Machine-learning estimates, not calculations

zinc-blende GaAs (F-43m), Br on As's site next to C on As's site by ML-HSE06 → Eb for (Br_{As}–C_{As})^-1 formed from Br_{As}^0 + C_{As}^-1 (isolated defects minus complex) 0.24 eV
monoclinic ZrO2 (P21/c), La on Zr's site next to Na on Zr's site by ML-HSE06 → Eb for Fermi level at the host's own trapped hole's level (isolated defects minus complex) 0.5 eV
diamond cubic Si (Fd-3m), Ag on Si's site next to interstitial O by ML-estimated HSE06 → Eb for neutral defects (isolated defects minus complex) 0.5 eV
HfZrO4 (Pc), Be on Zr's site next to Li on Hf's site, an ordered alloy by ML-estimated HSE06 → Eb for (Be_{Zr}–Li_{Hf})^-2 formed from Be_{Zr}^-1 + Li_{Hf}^-1 (isolated defects minus complex) 1.16 eV
wurtzite GaN (P63mc), In on Ga's site next to a vacancy of Ga by estimated HSE06 → Eb for (In_{Ga}–Va_{Ga})^0 formed from In_{Ga}^0 + Va_{Ga}^0 (isolated defects minus complex) 0.11 eV
polar orthorhombic HfO2 (Pca2_1), Mo-Ti pair (Mo_{Hf}–Ti_{Hf}) by estimated HSE06 → Eb for (Mo_{Hf}–Ti_{Hf})^-6 formed from Mo_{Hf}^-4 + Ti_{Hf}^-2 (isolated defects minus complex) -0.91 eV
4H-SiC (P6_3mc), Hf-O pair (Hf_{Si}–O_{C}) by ML-HSE06 → Eb for neutral defects (isolated defects minus complex) 1.41 eV
diamond-cubic Ge (Fd-3m), N on Ge's site next to interstitial C by ML-estimated HSE06 → Eb for (N_{Ge}–C_{i})^+1 formed from N_{Ge}^+1 + C_{i}^0 (isolated defects minus complex) 2.54 eV
alpha-Al2O3, Zn-N pair (Zn_{Al}–N_{i}) by ML-predicted HSE06 → Eb for Fermi energy at mid-gap (isolated defects minus complex) -0.19 eV
InGaZnO4 (P2/m), Re-S pair (Re_{Ga}–S_{O}), an ordered alloy by ML-predicted HSE06 → Eb for (Re_{Ga}–S_{O})^+2 formed from Re_{Ga}^+2 + S_{O}^0 (isolated defects minus complex) 0.04 eV
rutile GeO2 (P42/mnm), B on Ge's site next to W on Ge's site by estimated HSE06 → Eb for (B_{Ge}–W_{Ge})^+1 formed from B_{Ge}^-1 + W_{Ge}^+2 (isolated defects minus complex) 1.21 eV
C (Fd-3m), B on C's site next to Y on C's site by estimated HSE06 → Eb for Fermi energy at mid-gap (isolated defects minus complex) 0.59 eV